Pb1 Pd3 Sr2 (space group R-3m, rhombohedral)
functional: ML-HSE06
estimated band gap: 0.00 eV

Sc6Ta4Si3Te3S6 (space group R-3m)
functional: ML-HSE06
estimated band gap: 0.00 eV